ML estimates for materials that may not exist.

With ML-r2SCAN meta-GGA, we obtain for TiCr2 on β-Ga2O3(100) an interface energy E_int of -2.1 J/m2.